These calculated values have been blurred a little, so none is exact

approximate r2SCAN run on titanium dioxide (TiO₂) (space group I4₁/amd), diffusion of interstitial Cl, anatase, q = -1 finished: migration energy barrier E_m parallel to the (0 0 1) plane = 0.49 eV
approximate r2SCAN run on zinc sulfide (ZnS) (space group F4̄3m), diffusion of the Cl(S)-V(S) complex, zinc-blende, q = +3 (remark: The guest and the vacancy have formal charges of one sign, so they may repel, and be kept together only by the definition) finished: migration energy (E_m) for three-dimensional transport = 1.5 eV
approximate r2SCAN run on zinc telluride (ZnTe), diffusion of interstitial Fe, q = +1, unpaired electrons: 3 (remark: The search reached its limit of time before it had tried every likely hop, so a lower path is likelier than usual) finished: migration energy (E_m) for three-dimensional transport = 0.34 eV
approximate HSE06 run on magnesium oxide (MgO), diffusion of interstitial H, q = -1 finished: migration energy (E_m) for three-dimensional transport = 0.87 eV
approximate r2SCAN run on gallium antimonide (GaSb), diffusion of interstitial N, q = -1 (remark: r2SCAN's barrier changed by -0.35 eV from the smaller supercell to the larger, so it may not be converged in the cell's size; The final single points moved r2SCAN's barrier by +0.31 eV, so it depends on the k-points, or on which electronic state a run finds) finished: migration energy (E_m) for three-dimensional transport = 1.4 eV
approximate r2SCAN run on tantalum nitride (TaN) (space group P6̄m2), diffusion of the Mn(Ta)-V(Ta) complex, WC-type finished: migration energy barrier E_m parallel to the (0 0 1) plane = 3.52 eV
approximate r2SCAN run on zinc selenide (ZnSe), diffusion of interstitial B, q = +3 finished: migration energy (E_m) for three-dimensional transport = 0.96 eV
approximate r2SCAN run on LiTaO3 (space group R3c), H migration by the interstitial mechanism, rhombohedral, charge +1 finished: migration energy barrier along the [1 1̄ 1̄] direction = 0.45 eV